Output of a DFT surrogate for materials that may not exist (not calculations):

With ML-r2SCAN+rVV10 with HSE06 band edges, we obtain for the Zn (0001)/berlinite-structured AlPO4 (10−12) interface an electron injection barrier of 2.43 eV. Calculations on the Pb (001)/ilmenite-structured MgTiO3 (0001) interface with ML-r2SCAN+rVV10 with HSE06 band edges yield an electron injection barrier of 1.99 eV.